- trigonal Ag₂Sc₂WS₆ [P3̄1m, No. 162], at 300 K: ML-r²SCAN volumetric heat capacity at constant volume 1.87 MJ/(m³ K)
- Ca3Sc4CdF20 [C2/m], at 300 K: ML-r²SCAN+U volumetric heat capacity at constant volume 2.61 MJ/(m³ K)